Predictions of a model fitted to DFT for known or invented materials (not calculations).

rhombohedral In₄CdAs₄S (R3m), interstitial hydrogen | ML-DFT-HSE06 (remark: further charges may be stable) | transition level below conduction band (+1/0) 0.0 eV
Be3Cd6Si2Sn2O17 (Imm2), Sm on Cd's site | ML-r²SCAN with HSE06 band edges (remark: further charges may be stable; 4f levels left out) | transition level below conduction band (+1/0) 0.0 eV
Rb2Se2 (P-62m), O on Se's site | ML-r²SCAN+rVV10 with HSE06 band edges (remark: further charges may be stable) | transition level below conduction band (+1/0) 1.3 eV
triclinic MgBa₂Si₂S₇ (P1̄), germanium-for-sulfur substitution | ML-DFT-HSE06 (remark: further charges may be stable) | transition level below conduction band (+1/0) 2.3 eV
orthorhombic AgLaBaSe₃ (Cmcm), vacant lanthanum site | ML-DFT-HSE06 (remark: further charges may be stable) | transition level below conduction band (+1/0) 1.8 eV
dolomite-type CaSnB₂O₆, hydrogen-for-oxygen substitution | ML-r²SCAN with HSE06 band edges (remark: further charges may be stable) | transition level below conduction band (+1/0) 1.5 eV
orthorhombic VBiCa₂O₆ (Cmc2₁), yttrium-for-calcium substitution | ML-r²SCAN with HSE06 band edges (remark: further charges may be stable) | transition level below conduction band (+1/0) 1.3 eV
orthorhombic W₃Y₂O₁₂ (Pbcn), interstitial hydrogen | ML-DD-RSH-CAM (remark: further charges may be stable) | transition level below conduction band (+1/0) 2.5 eV
triclinic CuBiSrS₃ (P1), vacant copper site | ML-DFT-HSE06 (remark: further charges may be stable) | transition level below conduction band (+1/0) 1.6 eV
RbHfF5 (Cmce), Ta on Hf's site | ML-DFT-HSE06 (remark: further charges may be stable) | transition level below conduction band (+1/0) 2.7 eV
CsPaO3 (P63/mmc), Pa on Cs's site | ML-r²SCAN with HSE06 band edges (remark: further charges may be stable) | transition level below conduction band (+1/0) 0.7 eV
tetragonal ordered AlAs₀.₅P₀.₅ (I4̄2d), native phosphorus interstitial | ML-DFT-HSE06 (remark: further charges may be stable) | transition level below conduction band (+1/0) 1.0 eV
Ca5Sn2As6 (Pbam), Al on Sn's site | ML-DFT-HSE06 (remark: further charges may be stable) | transition level below conduction band (+1/0) 0.9 eV
NbS3 (P21/c), Br on S's site | ML-DD-RSH-CAM (remark: further charges may be stable) | transition level below conduction band (+1/0) 0.7 eV
AgAlO2 (Pna21), interstitial H | ML-DFT-HSE06 (remark: further charges may be stable) | transition level below conduction band (+1/0) 0.1 eV
LiGaS2 (I-42d), Si on Ga's site | ML-DFT-HSE06 (remark: further charges may be stable) | transition level below conduction band (+1/0) 0.6 eV
Nb2Pd3Se8 (Pbam), F on Se's site | ML-DD-RSH-CAM (remark: further charges may be stable) | transition level below conduction band (+1/0) 0.3 eV
InSe (C2/m), F on Se's site | ML-DFT-HSE06 (remark: further charges may be stable) | transition level below conduction band (+1/0) 0.2 eV
tetragonal Ba₄Sb₂O (I4/mmm), antisite oxygen on the antimony sublattice | ML-r²SCAN+rVV10 with HSE06 band edges (remark: further charges may be stable) | transition level below conduction band (+1/0) 0.1 eV
monoclinic BiSb₃S₉ (P2₁/m), selenium-for-antimony substitution | ML-DFT-HSE06 (remark: further charges may be stable) | transition level below conduction band (+1/0) 0.8 eV
BiMgIO6 (P312), interstitial O | ML-r²SCAN with HSE06 band edges (remark: further charges may be stable) | transition level below conduction band (+1/0) 2.6 eV
trigonal GaPO₄ (P3₁21), sulfur-for-oxygen substitution | ML-r²SCAN with HSE06 band edges (remark: further charges may be stable) | transition level below conduction band (+1/0) 5.2 eV
orthorhombic ZnFr₂Ge (Cmcm), zirconium-for-germanium substitution | ML-DD-RSH-CAM (remark: further charges may be stable) | transition level below conduction band (+1/0) 0.3 eV
tetragonal SnMgN₂ (I4̄2d), vacant tin site | ML-DFT-HSE06 (remark: further charges may be stable) | transition level below conduction band (+1/0) 0.4 eV
monoclinic NbLuO₄ (P2/c), chlorine-for-oxygen substitution | ML-r²SCAN with HSE06 band edges (remark: further charges may be stable) | transition level below conduction band (+1/0) 1.0 eV
cubic ordered In₀.₇₅Al₀.₂₅As (P4̄3m), lead-for-aluminum substitution | ML-DFT-HSE06 (remark: further charges may be stable) | transition level below conduction band (+1/0) 0.1 eV
monoclinic ZnAs₂, oxygen-for-arsenic substitution | ML-DFT-HSE06 (remark: further charges may be stable) | transition level below conduction band (+1/0) 0.8 eV
C8H8Cu2N8 (P21/c), Fe on N's site | ML-r²SCAN+rVV10 with HSE06 band edges (remark: further charges may be stable) | transition level below conduction band (+1/0) 3.2 eV
tetragonal ordered CdTe₀.₅Se₀.₅ (P4̄m2), samarium-for-cadmium substitution | ML-r²SCAN+rVV10 with HSE06 band edges (remark: further charges may be stable; 4f levels left out) | transition level below conduction band (+1/0) 0.0 eV
orthorhombic Sr₃SiO (Pnma), tellurium-for-silicon substitution | ML-DD-RSH-CAM (remark: further charges may be stable) | transition level below conduction band (+1/0) 0.0 eV
monoclinic ordered Mg₀.₂₅Zn₀.₇₅O (Cm), fluorine-for-oxygen substitution | ML-DFT-HSE06 (remark: further charges may be stable) | transition level below conduction band (+1/0) 0.0 eV
GdInO3 (Pnma), interstitial O | ML-DFT-HSE06 (remark: further charges may be stable) | transition level below conduction band (+1/0) 3.5 eV